Surrogate-model predictions

Calculations on the Sn-on-Zn substitution as a nearest neighbour of an extra Co atom between lattice sites in zinc-blende ZnTe with ML-HSE06 (remark: shallow levels aren't counted) yield a E_C − ε(+3/+1) of 1.74 eV.
Calculations on the Ti_Ga substitutional defect in the first coordination shell of the Cu interstitial in zinc-blende GaAs (F-43m) with surrogate HSE06 (remark: shallow levels aren't counted) yield a +2/+1 transition level relative to the CBM (downward) of 1.03 eV.
Calculations on a nearest-neighbor pair of Sn at a Si site and substitutional B on the Si sublattice in beta-Si3N4 (P63/m) with ML-estimated HSE06 (remark: shallow levels aren't counted) yield a depth of the -1/-3 level below the CBM of 1.09 eV.
Calculations on Ag on Ge's site next to F on O's site in rutile GeO2 with ML-estimated HSE06 (remark: shallow levels aren't counted) yield a depth of the -1/-2 level below the CBM of 2.05 eV.
Calculations on the 1NN complex of the Be-on-Ga substitution with an extra Cl atom between lattice sites in monoclinic Ga2O3 with ML-HSE06 (remark: shallow levels aren't counted) yield a 0/-1 thermodynamic level below the CBM of 0.78 eV.
With ML-predicted HSE06, we obtain for a complex of a single Fe interstitial and the Ta-on-Hf substitution at nearest-neighbour separation in monoclinic HfO2 (remark: shallow levels aren't counted) a E_C − ε(+2/+1) of 2.43 eV.
With ML-HSE06, we obtain for the Sb_Zn-Sn_Zn pair in wurtzite ZnO (remark: shallow levels aren't counted) an energy of the +3/+2 transition below the conduction band bottom of 0.72 eV.
With ML-estimated HSE06, we obtain for C occupying one O site next to the Sb_Zr substitutional defect in HfZrO4 (Pc) (an ordered alloy) (remark: shallow levels aren't counted) an energy of the +7/+5 transition below the conduction band bottom of 3.67 eV.
With surrogate HSE06, we obtain for the Sr_Sc-Cl_i pair in cubic Sc2O3 (remark: shallow levels aren't counted) a 0/-1 transition level relative to the CBM (downward) of 2.47 eV.
With ML-estimated HSE06, we obtain for Re on the Ga site paired with a V_N vacancy in wurtzite GaN (remark: shallow levels aren't counted) a +4/+3 transition level relative to the CBM (downward) of 3.11 eV.
With ML-estimated HSE06, we obtain for indium on the boron site next to a hydrogen atom at an interstitial site in hexagonal BN (remark: shallow levels aren't counted) a +1/-1 thermodynamic level below the CBM of 2.41 eV.
Calculations on the Ca_Si-Sn_Si pair in orthorhombic Si2N2O with ML-HSE06 (remark: shallow levels aren't counted) yield a transition level below conduction band (0/-1) of 4.74 eV.
Calculations on a nearest-neighbor pair of interstitial Cu and Ga substituting for O in theta-Al2O3 (C2/m) with ML-estimated HSE06 (remark: shallow levels aren't counted) yield a transition level below conduction band (+2/+1) of 3.86 eV.
Calculations on the 1NN complex of the Co interstitial with interstitial Se in zinc-blende ZnSe (F-43m) with ML-predicted HSE06 (remark: shallow levels aren't counted) yield a +1/0 level below the conduction band minimum of 0.11 eV.
Calculations on the nearest-neighbour pair of Si on the In sublattice and one Mn atom in place of a host Zn atom in InGaZnO4 (P2/m) (an ordered alloy) with ML-predicted HSE06 (remark: shallow levels aren't counted) yield a depth of the +2/+1 level below the CBM of 2.04 eV.
With ML-predicted HSE06, we obtain for a complex of substitutional W on the In site and the O monovacancy at nearest-neighbour separation in bixbyite In2O3 (remark: shallow levels aren't counted) a CBM-referenced depth of ε(+3/+2) of 0.31 eV.
With ML-HSE06, we obtain for substitutional B on the La site immediately neighbouring a vacancy on the O sublattice in hexagonal La2O3 (remark: shallow levels aren't counted) a depth of the +3/+2 level below the CBM of 4.67 eV.
Calculations on a complex of oxygen replacing a silicon atom and tin at a germanium site in SiGe, ordered as zinc blende (the real alloy is random) with ML-predicted HSE06 (remark: shallow levels aren't counted) yield a distance of the -1/-2 level below the conduction band of 0.03 eV.
With ML-HSE06, we obtain for the Co interstitial and a single Au atom replacing Si side by side in 4H-SiC (P63mc) (remark: shallow levels aren't counted) a transition level below conduction band (0/-1) of 1.45 eV.
Calculations on a pair made of substitutional oxygen and vanadium at an interstitial site in diamond cubic Si (Fd-3m) with ML-predicted HSE06 (remark: shallow levels aren't counted) yield a donor level (+1/0) below E$_{c}$ of 0.33 eV.
With ML-estimated HSE06, we obtain for a complex of substitutional manganese on the carbon sublattice and an oxygen interstitial in diamond (C) (remark: shallow levels aren't counted) a charge transition level (-1/-2) below the conduction band minimum of 0.09 eV.
With ML-HSE06, we obtain for Mg on Mo's site next to interstitial Co in 2H-MoS2 (P63/mmc) (remark: shallow levels aren't counted) a transition level below conduction band (0/-1) of 1.25 eV.
With ML-HSE06, we obtain for Nb replacing a La atom paired with S substituting for O in rhombohedral LaAlO3 (remark: shallow levels aren't counted) a CBM-referenced depth of ε(-1/-2) of 0.02 eV.
With estimated HSE06, we obtain for Be occupying one Ti site paired with the As_Ti substitutional defect at nearest-neighbour distance in anatase TiO2 (remark: shallow levels aren't counted) a -1/-3 level below the conduction band minimum of 0.17 eV.
With ML-HSE06, we obtain for the nearest-neighbour pair of the Mg-on-Zr substitution and a single Hf atom replacing Si in zircon, ZrSiO4 (remark: shallow levels aren't counted) a charge transition level (-1/-2) below the conduction band minimum of 5.29 eV.
With estimated HSE06, we obtain for the first-neighbour pair formed by Te substituting for O and an interstitial H atom in monoclinic ZrO2 (remark: shallow levels aren't counted) a transition level below conduction band (+3/+1) of 3.46 eV.
With estimated HSE06, we obtain for P substituting for Si with Sc on the Si sublattice as its nearest neighbour in α-quartz SiO2 (P3221) (remark: shallow levels aren't counted) a transition level below conduction band (+1/0) of 7.21 eV.
With ML-predicted HSE06, we obtain for a vacancy on the In sublattice next to Mn at an interstitial site in In0.5Ga0.5As, with In and Ga in alternate (001) planes (the real alloy is mostly random) (remark: shallow levels aren't counted) an energy of the +1/0 transition below the conduction band bottom of 0.58 eV.
Calculations on one P atom in place of a host Se atom as a nearest neighbour of substitutional Hf on the W site in bulk 2H-WSe2 with estimated HSE06 (remark: shallow levels aren't counted) yield a distance of the -1/-2 level below the conduction band of 0.76 eV.